Within ML-r2SCAN+rVV10, Hf2(O2)F6 (space group Cmmm) is found to have a predicted band gap of 2.9 eV.
Within ML-HSE, Rh on Cu's site in BaCuSeF (space group P4/nmm) (remark: further charges may be stable) is found to have a charge-state transition level (+1/0) referenced to the VBM of 0.6 eV.
the AgTaO3–SrTi0.25Zr0.75O3 heterointerface, strained to SrTiO3 (001) was studied in an ML model of a dielectric-dependent hybrid+SOC (remark: this method failed a lab check), where its valence band offset ΔE_v (positive if lower in the second layer) equals 0.9 eV.
Within ML-r2SCAN+U, ZnWO3 (space group P4/mmm) is found to have a modulus of elasticity in shear of 83 GPa.
Within ML-r²SCAN, Ba2MgSi2O7 (space group P-42_1m) is found to have a predicted band gap of 5.2 eV.
the a-Sn0.5Zr0.5O1.71N0.19/Si interface was studied in ML-r2SCAN with hybrid band edges (remark: a learned potential made the glass; this method failed a lab check), where its electron injection barrier equals 0.0 eV.
Within ML-r²SCAN, a (11-20)-oriented surface of Fe5Si (space group P-3m1) is found to have a γ_surf of 2.3 J/m^2.
a Hf2Ga3/H-terminated diamond(100) Schottky junction was studied in ML-r²SCAN, where its interfacial energy γ equals 1.8 J/m^2.
Within ML-r2SCAN with HSE06 band edges, Te on Ca's site in Sr4CaTe5 (space group I4/m) (remark: further charges may be stable) is found to have a charge-state transition level (+1/0) referenced to the VBM of 0.5 eV.
the Cd(10-10)/monolayer MoSSe (Se side down) contact was studied in ML-r2SCAN+rVV10, where its W_ad (unrelaxed) equals 0.4 J/m^2.
BaPbGeO4 (space group P2_12_12_1) (at T = 300 K) was studied in ML-r²SCAN, where its phonon thermal conductivity of the isotopically pure crystal equals 1.2 W m⁻¹ K⁻¹.
Within ML-HSE, V_{C} in Ga4SiC4 (space group P6_3mc) (remark: further charges may be stable) is found to have a charge-state transition level (+1/0) referenced to the VBM of 1.3 eV.
Within ML-r2SCAN+rVV10, a (010)-oriented surface of NaW2SbO8 (space group P1) is found to have a γ_surf of 0.5 J/m^2.
Within ML-r²SCAN, a ZrCu5/c-BN(001) Schottky junction is found to have an interfacial energy γ of 3.3 J/m^2.
Within ML-r2SCAN+rVV10, TlRaCl3 (space group Pm-3m) is found to have a conduction-band effective mass of 0.5 m0.
Within ML-r2SCANh, Fe2Ti2O7 (space group P3_1) is found to have a static dielectric constant ε_0 of 33.
Within ML-r2SCAN+rVV10, a neutral Bi vacancy in BiSbTe (space group P4/nmm) (Bi-rich) is found to have a formation enthalpy of 0.8 eV.
Within ML-r²SCAN, Mg6Bi16Si7 (space group Fm-3m) (remark: without LO-TO splitting) is found to have a highest Γ-point phonon frequency of 337 cm-1.
a-Si30B7La4.1O23.6N35.4 was studied in ML-r2SCAN+rVV10 (remark: a learned potential made the glass), where its Young's modulus equals 141 GPa.
Within ML-r²SCAN, Co7Y2Hf amorphous alloy (remark: a learned potential made the glass) is found to have a formation energy of 0.0 eV atom⁻¹.
Within ML-r²SCAN, a-Si24.4Sc12.5O54.3N8.8 (remark: a learned potential made the glass) is found to have a formation energy of -2.9 eV atom⁻¹.
A (0001)-oriented surface of Co3Be2P2 (space group R-3m) was studied in ML-r²SCAN, where its γ_surf equals 1.2 J/m^2.
Within ML-r²SCAN, neutral V_{Sr} in SrBi2NiSe5 (space group C2/m) (Sr-rich limit) is found to have a formation enthalpy of 5.6 eV.
the Tl(0001)/monolayer SnSe2 contact was studied in ML-r2SCAN+rVV10 with HSE06 band edges (remark: this method failed a lab check), where its n-type SBH equals 0.0 eV.